{"compound": "junction between In0.3125Al0.3125Ga0.375As and AlAs, coherently strained to (001)-oriented In0.25Al0.75As", "method": "ML-HSE06 + SOC", "remark": "this method failed a lab check", "valence band discontinuity ΔE_v (positive if higher in the first layer) [eV]": 0.35}
{"compound": "junction between AlP1−xSbx (x = 0.6875) and CdSe, coherently strained to (001)-oriented InAs", "method": "ML-HSE06 + SOC", "remark": "this method failed a lab check", "valence band discontinuity ΔE_v (positive if higher in the first layer) [eV]": 1.03}
{"compound": "junction between Ge and Si0.15625Ge0.75Sn0.09375, coherently strained to (001)-oriented Si", "method": "ML-HSE06 + SOC", "remark": "this method failed a lab check", "valence band discontinuity ΔE_v (positive if higher in the first layer) [eV]": -0.04}
{"compound": "junction between AlAs1−xSbx (x = 0.5) and In0.1875Al0.8125As0.75Sb0.25, coherently strained to (001)-oriented InAs", "method": "ML-HSE06 + SOC", "remark": "this method failed a lab check", "valence band discontinuity ΔE_v (positive if higher in the first layer) [eV]": 0.02}
{"compound": "junction between AlxGa1−xN (x = 0.75) and ZnO, coherently strained to (0001)-oriented GaN", "method": "ML-HSE06 + SOC", "remark": "this method failed a lab check", "valence band discontinuity ΔE_v (positive if higher in the first layer) [eV]": -0.49}
{"compound": "In0.625Al0.375As/In0.875Al0.125As0.8125Sb0.1875 on In0.375Al0.625Sb(001)", "method": "ML-HSE06 + SOC", "remark": "this method failed a lab check", "valence band discontinuity ΔE_v (positive if higher in the first layer) [eV]": -0.12}
{"compound": "GaAs/In0.4375Al0.5625As0.1875P0.8125 on GaAs(001)", "method": "ML-HSE06 + SOC", "remark": "this method failed a lab check", "valence band discontinuity ΔE_v (positive if higher in the first layer) [eV]": 0.66}
{"compound": "junction between In0.625Ga0.375As0.6875P0.3125 and GaAs1−xSbx (x = 0.375), coherently strained to (001)-oriented InP", "method": "ML-HSE06 + SOC", "remark": "this method failed a lab check", "valence band discontinuity ΔE_v (positive if higher in the first layer) [eV]": -0.44}
{"compound": "junction between AlxGa1−xSb (x = 0.875) and Hg0.25Zn0.625Cd0.125S0.5Te0.5, coherently strained to (001)-oriented CdSe0.6875Te0.3125", "method": "ML-HSE06 + SOC", "remark": "this method failed a lab check", "valence band discontinuity ΔE_v (positive if higher in the first layer) [eV]": 0.46}
{"compound": "In0.5Ga0.5As/Zn0.75Mg0.25Se on Ge(110)", "method": "ML-HSE06 + SOC", "remark": "this method failed a lab check", "valence band discontinuity ΔE_v (positive if higher in the first layer) [eV]": 1.35}
{"compound": "junction between In0.25Al0.5Ga0.25As0.625Sb0.375 and Al0.625Ga0.375P0.3125Sb0.6875, coherently strained to (001)-oriented InAs", "method": "ML-HSE06 + SOC", "remark": "this method failed a lab check", "valence band discontinuity ΔE_v (positive if higher in the first layer) [eV]": -0.07}
{"compound": "junction between GaAs and InAs1−xPx (x = 0.8125), coherently strained to (001)-oriented GaAs", "method": "ML-HSE06 + SOC", "remark": "this method failed a lab check", "valence band discontinuity ΔE_v (positive if higher in the first layer) [eV]": 0.13}
{"compound": "junction between In0.1875Al0.6875Ga0.125N and AlxGa1−xN (x = 0.375), coherently strained to (0001)-oriented GaN", "method": "ML-HSE06 + SOC", "remark": "this method failed a lab check", "valence band discontinuity ΔE_v (positive if higher in the first layer) [eV]": -0.02}
{"compound": "In0.875Ga0.125As/In0.25Al0.75As0.375P0.625 on InP(001)", "method": "ML-HSE06 + SOC", "remark": "this method failed a lab check", "valence band discontinuity ΔE_v (positive if higher in the first layer) [eV]": 0.55}
{"compound": "junction between In0.625Al0.25Ga0.125As and InxAl1−xAs (x = 0.25), coherently strained to (001)-oriented InP", "method": "ML-HSE06 + SOC", "remark": "this method failed a lab check", "valence band discontinuity ΔE_v (positive if higher in the first layer) [eV]": 0.21}
{"compound": "junction between InxAl1−xSb (x = 0.25) and AlAs1−xSbx (x = 0.6875), coherently strained to (001)-oriented AlP", "method": "ML-HSE06 + SOC", "remark": "this method failed a lab check", "valence band discontinuity ΔE_v (positive if higher in the first layer) [eV]": 0.48}